# Values estimated by a neural network for materials that may not exist

formula; symmetry; functional; remark; result
NiSb on ZnO(000-1); -; ML-r2SCAN with HSE06 band edges; this method failed a lab check; φBn 0.39 eV
IrCu3; P4/nmm; ML-r2SCAN; without LO-TO splitting; highest Γ-point phonon frequency 262 1/cm
copper dialuminide (101)/tetragonal barium titanate (100) interface; -; ML-r2SCAN+rVV10; this method failed a lab check; work of separation (WoS) 1.61 J/m^2
bilayer ZrCl3 (space group 151); -; ML-r2SCAN+rVV10; this method failed a lab check; reversible work of separation per unit interface area 0.194 J/m^2
Ti3Cu4 on 4H-SiC(0001); -; ML-r2SCAN with HSE06 band edges; this method failed a lab check; φBn 1.22 eV
La4Ni8Sb6Te11; P4/mmm; ML-r2SCAN; -; room-temperature resistivity 63 μΩ-cm
Y2CsSe; Cmcm; ML-r2SCAN+rVV10; -; estimated band gap 0.00 eV
CaMo2O6(100) surface; Pmn21; ML-r2SCAN; -; work function Φ 4.22 eV